Learned estimates of DFT results for known or invented materials

We ran ML-r2SCAN+rVV10 on the (010) surface of LiAlSnTeSe5 (P1) and found that its γ_surf is 0.3 J/m^2.
We ran ML-r2SCAN+U on K2FrF3 (No. 164) and found that its electron band mass is 0.5 m_0.
When Pa2NHTe2 (No. 72) is calculated with ML-DFT (PBEsol), the bulk modulus is 78 GPa.
We ran ML-DFT (r2SCAN) on amorphous Si0.47Al0.41Y0.12O0.941N0.529 (remark: a learned potential made the glass) and found that its predicted E_gap (incl. tail states) is 3.4 eV.
When Mn3Ge (No. 221) is calculated with ML-DFT (r2SCAN), the average linear thermal expansion coefficient at room temperature is 17 10⁻⁶/K.
We ran ML-DFT (r2SCAN) on a (110)-oriented surface of Sn3Au2Dy3 (No. 63) and found that its γ_surf is 1.0 J/m^2.
When the junction between β-AlxIn1−xGaO3 (x = 0.5) and β-(AlxGa1−x)2O3 (x = 0.75) on a (−201) β-Al0.5In0.25Ga1.25O3 substrate is calculated with an ML model of a dielectric-dependent hybrid+SOC (remark: this method failed a lab check), the valence band lineup (β-Al0.5In0.5GaO3 measured from β-Al1.5Ga0.5O3) is 0.7 eV.
We ran ML-RPBE on a (11-1)-oriented surface of RuRh2Te6 (No. 8) and found that its OH adsorption energy (RPBE) is 0.6 eV.
We ran ML-r2SCAN+rVV10, quasi-harmonic to first order on Bi2LaLi3 (No. 164) and found that its average linear CTE at room temperature (r2SCAN) is 20 10⁻⁶/K.
When Rb2Bi2Ga2O7 (P-3m1) is calculated with ML-DFT (r2SCAN), the ε_∞ is 3.3.
When Pnma CoB(001)/F-43m BAs(110) is calculated with ML-r2SCAN+rVV10 with HSE06 band edges (remark: this method failed a lab check), the φ_Bn is 1.4 eV.
We ran ML-r2SCAN+rVV10 on a (10-10)-oriented surface of In2Nb3VC2 (No. 156) and found that its γ_surf is 2.1 J/m^2.
When X1 oxyorthosilicate-type La2SiO5(100) with an Ir(111) overlayer is calculated with ML-r2SCAN+rVV10 with HSE06 band edges, the φ_Bn is 3.5 eV.
When the junction between GaAs and GaP on a (110) Si0.125Ge0.875 substrate is calculated with ML-HSE06+SOC (remark: this method failed a lab check), the conduction band lineup (GaP measured from GaAs) is 0.1 eV.
We ran ML-r2SCAN+rVV10 on the neutral point defect V_Te in Cd3MgTe4 (No. 115) (Te-rich) and found that its defect formation enthalpy ΔH_f is 2.9 eV.
When the point defect V_O in CuSrOF (No. 129) is calculated with ML-hybrid DFT (HSE06) (remark: further charges may be stable), the (0/-) CTL above the VBM is 2.6 eV.
We ran an ML model of the study of a defect (r2SCAN, against HSE06's band edges, with one trapped carrier's self-interaction removed) on Br on O's site in SrSeO3 (P63) (remark: further charges may be stable) and found that its defect formation energy at mid-gap under the most favorable growth conditions is 2.3 eV.
We ran ML-r2SCAN+rVV10 with HSE06 band edges on monolayer InSe on RuAl(110) (remark: this method failed a lab check) and found that its φ_Bn is 0.8 eV.
We ran ML-r2SCAN+rVV10 on non-crystalline SiHfLaOxNy (Si:Hf:La = 55:38:7, O:N = 68:32) (remark: a learned potential made the glass) and found that its mass per unit volume is 5.7 g/cc.
We ran ML-DFT (r2SCAN) on Co4BP3 (No. 6) and found that its bulk modulus is 228 GPa.
We ran ML-r2SCAN+rVV10 on amorphous As25K4Te67S4 (remark: a learned potential made the glass) and found that its mass per unit volume is 5.4 g/cc.
When amorphous Sb33As13Ge17Se37 is calculated with an ML model of a learned potential, the density (d) is 5.1 g/cc.
We ran ML-r2SCAN, quasi-harmonic to first order on In8CdZnAs8S2 (No. 82) and found that its average linear CTE at room temperature (r2SCAN) is 6 10⁻⁶/K.
When NiZn4Ti5 (No. 123) is calculated with ML-DFT (r2SCAN), the free-carrier plasma frequency is 3.1 eV.
When the point defect Li_Zn in SnZn2Se4 (No. 82) is calculated with ML-r2SCAN+rVV10 with HSE06 band edges (remark: further charges may be stable), the (0/-) CTL above the VBM is 0.1 eV.
When Fe85K11Co4 glass is calculated with ML-DFT (r2SCAN) (remark: a learned potential made the glass), the energy of formation from the elements is 0.2 eV per atom.
We ran ML-r2SCAN+D3 on amorphous Ge28Sb8Te38Se26 (remark: a learned potential made the glass) and found that its form. energy is 0.0 eV per atom.
We ran ML-r2SCAN+rVV10 with HSE06 band edges on Ag on Zn's site in MgCdZn2Te4 (I-42m) (remark: further charges may be stable) and found that its (0/-) CTL above the VBM is 0.3 eV.
When the point defect N_Cd in WCd3N4 (No. 31) is calculated with ML-r2SCAN with HSE06 band edges (remark: further charges may be stable), the (+/0) CTL above the VBM is 1.2 eV.
When Al4Y2O9 (No. 165) (temperature: 300) is calculated with ML-DFT (r2SCAN), the average lattice thermal conductivity κ_L at room temperature without isotope scattering (Boltzmann transport equation, r2SCAN) is 6 W m⁻¹ K⁻¹.
We ran ML-DFT (r2SCAN) on PtHgZnO4 (No. 74) and found that its effective mass of a hole (m*_h) is 1.9 m_0.
When a (131)-oriented surface of K2Rb3CsF6 (No. 12) is calculated with ML-DFT (r2SCAN), the γ_surf is 0.2 J/m^2.